## K₂TlGaI₄ (potassium thallium gallium iodide) (space group #10), (010) surface
ML-r2SCAN+rVV10 results
surface energy: 0.21 J/m2